Q: What does ML-r2SCAN+rVV10 give for bilayer CrSI (remark: this method failed a lab check)?
A: The work of separation is 0.253 J/m².

Task: estimate the ML-r2SCAN+rVV10 result for double-layer MnPS<sub>4</sub> (remark: this method failed a lab check).
Answer: work of separation 0.256 J/m²

Task: estimate the ML-r2SCAN+rVV10 result for double-layer MoCuTeO<sub>6</sub> (remark: this method failed a lab check).
Answer: work of separation 0.518 J/m²

Q: What does ML-r2SCAN+rVV10 give for double-layer PbNH<sub>3</sub>Br (remark: this method failed a lab check)?
A: The work of separation is 0.371 J/m².

Task: estimate the ML-r2SCAN+rVV10 result for double-layer FeTe (remark: this method failed a lab check).
Answer: work of separation 0.324 J/m²

Q: What does ML-r2SCAN+rVV10 give for double-layer ZrNi<sub>2</sub>Br<sub>3</sub> (remark: this method failed a lab check)?
A: The work of separation is 0.257 J/m².

Task: estimate the ML-r2SCAN+rVV10 result for double-layer Pt<sub>2</sub>AsTe<sub>2</sub> (remark: this method failed a lab check).
Answer: work of separation 0.457 J/m²

Q: What does ML-r2SCAN+rVV10 give for double-layer HfTeSe (remark: this method failed a lab check)?
A: The work of separation is 0.287 J/m².

Q: What does ML-r2SCAN+rVV10 give for double-layer SrIn<sub>2</sub>S<sub>4</sub> (remark: this method failed a lab check)?
A: The work of separation is 0.357 J/m².

Task: estimate the ML-r2SCAN+rVV10 result for bilayer Ta2PtS7 (remark: this method failed a lab check).
Answer: work of separation 0.319 J/m²

Task: estimate the ML-r2SCAN+rVV10 result for double-layer MnI<sub>2</sub> (remark: this method failed a lab check).
Answer: work of separation 0.198 J/m²

Task: estimate the ML-r2SCAN+rVV10 result for double-layer VOBr<sub>2</sub> (remark: this method failed a lab check).
Answer: work of separation 0.235 J/m²

Task: estimate the ML-r2SCAN+rVV10 result for double-layer CdIn<sub>2</sub>S<sub>4</sub> (remark: this method failed a lab check).
Answer: work of separation 0.435 J/m²

Q: What does ML-r2SCAN+rVV10 give for double-layer FrReO<sub>2</sub>F<sub>4</sub> (remark: this method failed a lab check)?
A: The work of separation is 0.291 J/m².

Q: What does ML-r2SCAN+rVV10 give for bilayer CdC4B2H4I2 (remark: this method failed a lab check)?
A: The work of separation is 0.259 J/m².

Task: estimate the ML-r2SCAN+rVV10 result for double-layer BiBr<sub>3</sub> (remark: this method failed a lab check).
Answer: work of separation 0.179 J/m²